Estimated by a model fitted to DFT

Compound & Theory & Remark & Work of separation W$_{sep}$ [J/m2] \\
\hline
tetragonal HfH$_{2}$(101)/hexagonal Ti(10$\bar{1}$0) junction & estimated r2SCAN+rVV10 & - & 3.4 \\
TiSi$_{2}$(001) [Fddd]/trigonal SiO$_{2}$(10$\bar{1}$0) junction & estimated r2SCAN+rVV10 & this method failed a lab check: work of separation & 2.51 \\